Machine-learning estimates, not calculations

Q: What does surrogate r2SCAN+rVV10 give for HfGe$_{2}$(001) (Cmcm) covered by NbRu(101) (P4/mmm)?
A: The W$_{sep}$ is 3.77 J/m2.

Q: What does surrogate r2SCAN+rVV10 give for Im-3m Mo(111) on P-6m2 NbN(10-11)?
A: The W$_{sep}$ is 4.72 J/m2.

Task: estimate the surrogate r2SCAN+rVV10 result for SrS(100) (Fm-3m) covered by YZn(100) (Pm-3m) (remark: this method failed a lab check: work of separation).
Answer: W$_{sep}$ 0.79 J/m2

Task: estimate the surrogate r2SCAN+rVV10 result for ErMg(100) (Pm-3m) covered by PdAs$_{2}$(100) (Pa-3).
Answer: W$_{sep}$ 3.15 J/m2